* GaCuAsTe in R3m, rhombohedral, (0001) surface plane: an ML model of the study of adsorption in HSE06 (starting from r²SCAN+rVV10's structures) adsorption energy E$_{ads}$ of COOH calculated with the HSE06 hybrid functional -0.4 eV
* Cd$_{3}$Mg$_{9}$Se$_{8}$S$_{4}$ in Immm, orthorhombic, (110) surface plane: an ML model of the study of adsorption in HSE06 (starting from r²SCAN+rVV10's structures) S adsorption energy (HSE06) 0.5 eV